monoclinic KSe4SrTa (No. 11) was studied in ML-r2SCAN+rVV10, where its electron effective mass m* equals 1.22 m_0. Within ML-r2SCAN+U, with HSE06's ε∞, RbSr3MgFeSi4O14 (P1) is found to have an εs of 8.2. The (11-21) surface of In2SiMo2N2 (P-62m) was studied in ML-DFT (r2SCAN), where its surface energy per unit area equals 0.92 J/m². Within ML-DFT (r2SCAN), monoclinic Ge7Hf3MgMn6 (No. 12) is found to have a predicted energy gap of 0.00 eV. Within ML-DFT (r2SCAN), monoclinic Fe2Ir4Rh3 (No. 12) is found to have a Drude plasma energy ħΩ_p of 3.37 eV. The antimony vacancy (V(Sb)) in rhombohedral CsGaIn2Sb6 (No. 148) was studied in ML-hybrid DFT (HSE06) (remark: further charges may be stable), where its acceptor ionization energy (-1/0) equals 0.41 eV. Within ML-DFT (r2SCAN), NaAsSe2 (Pc) is found to have a r2SCAN electronic dielectric constant of 6.65. Within ML-r2SCAN with HSE06 band edges, chlorine replacing oxygen (Cl(O)) in tetragonal O7S3Si2Y4 (No. 141) (remark: further charges may be stable) is found to have a donor level (0/+1) above Ev of 3.30 eV. The (0001) face of rhombohedral Ge2Rh3S2 (No. 166) was studied in ML-DFT (r2SCAN), where its E_vac − EF equals 5.12 eV. Within ML-hybrid DFT (HSE06), FeRhO3 (P21/c) is found to have a predicted energy gap of 2.35 eV. CuAg3Au4 (Cmcm) was studied in ML-DFT (r2SCAN), where its Drude plasma energy ħΩ_p equals 7.65 eV. Within ML-r2SCAN, quasi-harmonic to first order, rhombohedral AlBe6CuLi (No. 160) is found to have a r2SCAN-calculated average linear thermal expansivity at T = 300 K of 14.0 10⁻⁶/K.